| Compound | Symmetry | Method | Bulk modulus K [GPa] |
|---|---|---|---|
| Ni3O6Pd | #146 | ML-r2SCAN+U | 207 |
| GeHfSiTe | #111 | ML-r2SCAN+rVV10 | 58 |
| Cu8In3Y | #160 | ML-DFT-r2SCAN | 117 |
| AlC12Mn2N4Ti15 | #166 | ML-DFT-r2SCAN | 243 |
| Hf3PtC | Cmcm | ML-DFT-r2SCAN | 184 |
| In4Mo15Sn | #123 | ML-DFT-r2SCAN | 206 |
| Pd8Si2Se | C2/m | ML-DFT-r2SCAN | 154 |
| Ga2SbSi4Te | #5 | ML-r2SCAN+rVV10 | 59 |